Estimated by a model fitted to DFT

When substitutional La on the Ga sublattice beside Cl in place of one N atom in wurtzite GaN is calculated with ML-estimated HSE06, the charge-neutral pair binding energy is 0.28 eV.
We ran estimated HSE06 on Te substituting for Se in the first coordination shell of the Al_Zn substitutional defect in zinc-blende ZnSe and found that its neutral-state association energy is 0.1 eV.
We ran surrogate HSE06 on substitutional indium on the tin sublattice paired with silicon in place of one tin atom in α-SnO (space group P4/nmm) and found that its neutral complex dissociation energy is 0.14 eV.
When a complex of a Sc atom occupying a La site and Se at an O site in hexagonal La2O3 (space group P-3m1) is calculated with ML-predicted HSE06, the fixed-charge binding energy (q = -1) is 0.67 eV.
When the first-neighbour pair formed by the Fe_Al substitutional defect and the Al vacancy in wurtzite AlN is calculated with estimated HSE06 (remark: shallow levels aren't counted), the -3/-4 level relative to the VBM is 5.04 eV.
When the nearest-neighbour configuration of an extra Fe atom between lattice sites and the Sb_Si substitutional defect in diamond cubic Si (space group Fd-3m) is calculated with estimated HSE06 (remark: shallow levels aren't counted), the charge transition level (+2/+1) below the conduction band minimum is 0.8 eV.
We ran ML-HSE06 on the nearest-neighbour configuration of substitutional Bi on the C site and one Sb atom in place of a host Si atom in 4H-SiC and found that its association energy for Bi_C(-1) + Sb_Si(+1) → Bi_C–Sb_Si(0) is 0.58 eV.
We ran surrogate r2SCAN on the -5 state of B_Zr + V_Zr complex in ZrO2 (space group P21/c) (monoclinic) and found that its migration barrier is 2.49 eV.